KO₆Sb₂Ta (Pmm2) was studied in ML-r2SCANh (remark: without LO-TO splitting), where its top zone-centre optical mode equals 875 cm^-1.